# Output of a DFT surrogate for materials that may not exist (not first-principles results)

ML-r2SCAN run on rhombohedral NaHf2TaN4 (R3) finished: estimated band gap = 0.00 eV